## Cs2Li2HfTe4 (C222)
ML-r²SCAN+rVV10 results
electron density of states mass: 1.20 m_e

## HfAlFe14 (Cmmm)
ML-r2SCAN results
interband ε2 (5 eV): 6.72